Rough figures, taken from calculations and perturbed at random.

Going by approximate dielectric-dependent hybrid + SOC, the conduction-band offset (second layer minus the first layer) for the Ba$_{0.5}$Sr$_{0.5}$Hf$_{0.25}$Sn$_{0.75}$O$_3$/Ba$_{0.5}$Sr$_{0.5}$Zr$_{0.25}$Ti$_{0.75}$O$_3$ interface on KTaO$_3$(001) (remark: this method failed a lab check: barrier for electrons) should be -1.21 eV.
For the Si/SiGe (Ge content 25%) interface on Si$_{0.875}$Ge$_{0.125}$(110), the approximate HSE06 + SOC conduction-band offset (second layer minus the first layer) is about 0.14 eV.
The short answer is that the approximate dielectric-dependent hybrid + SOC conduction-band offset (second layer minus the first layer) for the β-Al$_{0.5}$In$_{0.25}$Ga$_{1.25}$O$_3$/β-(Al$_{0.125}$Ga$_{0.875}$)$_2$O$_3$ interface on β-Al$_{0.5}$In$_{0.25}$Ga$_{1.25}$O$_3$(001) is about -0.19 eV.
Result for the SiGe (Ge content 75%)/Si interface on Si(001), approximate HSE06 + SOC level, conduction-band offset (second layer minus the first layer): about -0.25 eV.
We consider Al0.875Ga0.125Sb/AlAs0.125Sb0.875 on GaSb(001), for which the approximate HSE06 + SOC conduction-band offset (second layer minus the first layer) is about -0.16 eV.
Within approximate HSE06 + SOC, the conduction-band offset (second layer minus the first layer) for In0.5625Ga0.4375As0.0625Sb0.9375/In0.9375Ga0.0625As on InAs0.625Sb0.375(001) (remark: a layer has next to no gap) comes to about -0.50 eV.
What does approximate HSE06 + SOC give for the conduction-band offset (second layer minus the first layer) of the Al$_{0.5625}$Ga$_{0.4375}$As$_{0.75}$P$_{0.25}$/GaP interface on GaP(001)? 0.18 eV.
The approximate HSE06 + SOC data give the conduction-band offset (second layer minus the first layer) for the ZnCdTe (Zn content 12.5%)/MgTe interface on CdTe(001) as 0.99 eV.
Approximate HSE06 + SOC predicts the conduction-band offset (second layer minus the first layer) for the MgSTe (Te content 12.5%)/ZnSeTe (Te content 18.75%) interface on GaAs(001) to be 0.0 eV.
With approximate dielectric-dependent hybrid + SOC, the conduction-band offset (second layer minus the first layer) for the β-Al$_{0.75}$In$_{0.5}$Ga$_{0.75}$O$_3$/β-Al$_{1.5}$In$_{0.25}$Ga$_{0.25}$O$_3$ interface on β-Ga$_2$O$_3$(−201) is 0.8 eV.
Next is the ZnSe/AlGaAs (Al content 93.75%) interface on Al$_{0.9375}$Ga$_{0.0625}$As(110) (remark: this method failed a lab check: barrier for electrons), where approximate HSE06 + SOC puts the conduction-band offset (second layer minus the first layer) at 0.23 eV.
We report the approximate HSE06 + SOC conduction-band offset (second layer minus the first layer) for the MgS$_{0.4375}$Se$_{0.3125}$Te$_{0.25}$/ZnMgSe (Zn content 31.25%) interface on InP(001) as about -0.2 eV.
For the conduction-band offset (second layer minus the first layer) of the GaSb/AlGaSb (Al content 87.5%) interface on GaSb(110), approximate HSE06 + SOC yields 0.66 eV.
The table lists the approximate HSE06 + SOC conduction-band offset (second layer minus the first layer) for In0.9375Ga0.0625P/In0.75Al0.25As0.9375P0.0625 on InP(110) as -0.02 eV.
